Neural-network predictions for known or invented materials (not simulated directly)

| crystal | method | remark | static relative permittivity εr |
|---|---|---|---|
| melt-quenched amorphous Y0.83Sr0.17O1.25N0.11 | ML-r²SCAN | a learned potential made the glass | 18 |
| melt-quenched amorphous Ga27Si15S58 (at.%) | ML-r²SCAN | a learned potential made the glass | 9 |
| melt-quenched amorphous (Na2O)0.455(Ta2O5)0.198(SiO2)0.347 | ML-r²SCAN | a learned potential made the glass | 9 |
| melt-quenched amorphous (In2O3)0.386(SiO2)0.485(Ga2O3)0.129 | ML-r²SCAN | a learned potential made the glass | 11 |
| amorphous Ge45B37Zr18 oxide | ML-r²SCAN | a learned potential made the glass | 7.1 |
| melt-quenched amorphous (SiO2)0.742(K2O)0.189(B2O3)0.069 | ML-r²SCAN | a learned potential made the glass | 5.4 |
| melt-quenched amorphous (MgO)0.398(BaO)0.284(Nb2O5)0.136(PbO)0.182 | ML-r²SCAN | a learned potential made the glass | 16 |
| melt-quenched amorphous Al0.43Hf0.3La0.27O1.28N0.24 | ML-r²SCAN | a learned potential made the glass | 17 |
| amorphous Ti66Si25Al9 oxide | ML-r²SCAN | a learned potential made the glass | 16 |
| melt-quenched amorphous Si0.61La0.24Ba0.15O0.56N0.78 | ML-r²SCAN | a learned potential made the glass | 14 |
| melt-quenched amorphous (SiO2)0.958(Ga2O3)0.042 | ML-r²SCAN | a learned potential made the glass | 4.0 |
| amorphous Ge70Ti30 oxide | ML-r²SCAN | a learned potential made the glass | 8 |